{"formula": "K3As2Te4", "sg": "P21/c", "case": "V_As", "xc": "ML-DD-RSH-CAM", "remark": "further charges may be stable", "(+/0) CTL above the VBM [eV]": 0.81}
{"formula": "CaC2O4", "sg": "Pmna", "case": "interstitial H", "xc": "ML-HSE06 hybrid DFT", "remark": "further charges may be stable", "(+/0) CTL above the VBM [eV]": 3.25}